| formula | space group | case | method | remark | result |
|---|---|---|---|---|---|
| Rb5La2Sc3O10 | P2/c | - | ML-HSE06 | - | estimated energy band gap 4.68 eV |
| Ba7Pd4Pt | Cm | (22-1) face | an ML model of the study of adsorption in HSE06+D4 (starting from r2SCAN's structures) | - | H adsorption energy (HSE06+D4) -0.61 eV |
| TiN (001) on SiC (110) (zinc blende structure) | - | - | ML-r2SCAN+rVV10 | this method failed a lab check | work of separation W_sep 1.79 J/m^2 |
| TiRu on GaSb(001) | - | - | ML-r2SCAN | - | interface energy 1.05 J/m^2 |
| Si28.1Ti3.6Ta1.3O66.9 glass | - | - | an ML model of a learned potential | - | density 2.45 g cm⁻³ |
| InSe | R3m | bromine incorporated on the selenium sublattice | ML-HSE06 | further charges may be stable | E(0/+1) - E_VBM 1.18 eV |
| Ba (110) on Sc2Si2O7 (111) (thortveitite type) | - | - | ML-r2SCAN+rVV10 with HSE06 band edges | - | Schottky barrier to the conduction band 1.14 eV |
| Hg3ZrSe2Cl6 | P21/c | - | ML-r2SCAN+rVV10 | without LO-TO splitting | ω_max(Γ) 321 cm^-1 |